Note: every value here is a machine-learned estimate of the named method's result; none was calculated or measured. Some random noise has been added.

Turning to the vacancy-centred SnNV cluster in diamond-cubic Ge, the ML-estimated HSE06 vacancy-dopant cluster binding energy (amount by which the neutral cluster lies below all its isolated neutral parts) amounts to 2.2 eV.
ML-estimated HSE06 predicts the binding energy (positive if bound) for neutral defects for a defect pair of a substitutional P impurity at the O site and N in an interstitial position in monoclinic zirconia to be about 1.88 eV.
The ML-estimated r2SCAN+rVV10 functional places the relaxed work of separation (impurity left on the energetically preferred surface) for CuAu (101)/molybdenum disilicide-type WSi₂ (101) with an amount of hydrogen equivalent to 0.62 ML between film and substrate (remark: this method has passed no lab check, and failed one on pairs that react) at 2.3 J/m2.
This section concerns the S<sub>O</sub>-Ge<sub>Al</sub> complex in alpha-aluminum(III) oxide, whose binding energy (positive if they attract) (between neutral defects) in ML-estimated HSE06 is 0.39 eV.
The ML-estimated r²SCAN result for the interface segregation energy of phosphorus on the Si sublattice in the interfacial region of TaYO₄/Si (001) (remark: an idealized interface; a learned potential made the glass) is -0.5 eV.
The Eb (positive means attraction) for neutral defects for the Mg–Ag complex (Mg_Si–Ag_i) in Si, according to ML-estimated HSE06, is 2.20 eV.
The binding energy of the complex (neutral defects, positive if bound) that ML-estimated HSE06 assigns to the As-H pair (As_{Zn}–H_{i}) in ZnO is 2.3 eV.
Here the binding energy (positive if they attract) (between neutral defects) for the chlorine–boron complex (Cl<sub>i</sub>–B<sub>i</sub>) in θ-Al<sub>2</sub>O<sub>3</sub> is given by ML-estimated HSE06 as about 5.97 eV.
The ML-estimated r²SCAN data give the segregation energy (final minus initial energy as the dopant leaves the semiconductor interior for the best interface site) for substitutional carbon where Sr₅Ge₃ meets Si (110) (remark: an idealized interface) as -0.93 eV.
Estimated pair binding energy (neutral defects, energy cost of separating the pair) for a Re–H defect pair (Re_Hf–H_i) in m-HfO2 (ML-estimated HSE06): 4.2 eV.
Note that the ML-estimated r²SCAN relaxed separation energy per unit area for the Al (111)/HfO₂ (001) (tetragonal zirconia type) boundary decorated with a sheet density of 5.5e14 fluorine atoms per cm² (remark: not checked against measurements) is 1.5 J/m2.
The ML-estimated HSE06 result for the pair binding energy (positive if bound) for neutral pair from neutral constituents of interstitial Na complexed with interstitial S in diamond cubic silicon (Fd-3m) is about 1.0 eV.
The short answer is that the ML-estimated r²SCAN relaxed work of separation for the Au (111)/rock salt-type HfN (110) junction incorporating 2.8e14 atoms/cm² of magnesium (remark: not checked against measurements) is 2.6 J/m2.
